# Surrogate-model predictions for possibly hypothetical materials

| formula | space group | functional | remark | result |
|---|---|---|---|---|
| junction between AlAs$_{0.6875}$P$_{0.3125}$ and Al$_{0.25}$Ga$_{0.75}$As$_{0.5625}$P$_{0.4375}$, (001) orientation, at the in-plane lattice constant of GaAs | - | ML-HSE06 + spin-orbit coupling | this method failed a lab check | electron barrier from the first layer into the second 0.3 eV |
| K3NaOsO4 | Imm2 | ML-DFT-r2SCAN | - | mean electron mass 16 electron masses |